Estimated by a model fitted to DFT

| Crystal | Symmetry | Case | Method | Migration barrier [eV] |
|---|---|---|---|---|
| alumina | C2/m, no. 12 | Mo diffusing interstitially, θ-phase, 6+ charge state | ML-predicted HSE06 hybrid DFT | 2.7 |
| zirconium silicate | I4_1/amd, no. 141 | diffusion of O-site C via O vacancies, zircon-type, 2- charge state | ML-r2SCAN meta-GGA | 3.9 |
| zinc telluride | F-43m, no. 216 | diffusion of Zn-site Ti via Zn vacancies, zinc-blende, 2- charge state | ML-predicted r2SCAN meta-GGA | 1.44 |
| titanium dioxide | P4_2/mnm, no. 136 | F diffusing interstitially, rutile, 1+ charge state | estimated r2SCAN meta-GGA | 1.51 |
| SiC | F-43m | Mn migration by the vacancy mechanism, 3C, on C's site, paired with a vacancy of C, charge +2 | ML-estimated HSE06 hybrid DFT | 5.66 |
| zirconia | P4_2/nmc, no. 137 | Ge diffusing interstitially, tetragonal, 2+ charge state | ML-predicted r2SCAN meta-GGA | 1.95 |
| boron arsenide | F-43m, no. 216 | Pd diffusing interstitially, zinc-blende, neutral charge state | ML-HSE06 hybrid DFT | 1.08 |
| gallium phosphide | F-43m, no. 216 | W diffusing interstitially, zinc-blende, 2+ charge state | ML-estimated r2SCAN meta-GGA | 1.27 |
| lithium tantalate | R3c, no. 161 | Ge diffusing interstitially, rhombohedral, 4+ charge state | ML-predicted HSE06 hybrid DFT | 2.63 |
| CdTe | F-43m | Zr migration by the vacancy mechanism, zinc-blende, on Cd's site, paired with a vacancy of Cd, charge 0 | ML-r2SCAN meta-GGA | 1.33 |
| carbon | Fd-3m, no. 227 | Cr diffusing interstitially, diamond-cubic, 2+ charge state | surrogate HSE06 hybrid DFT | 2.53 |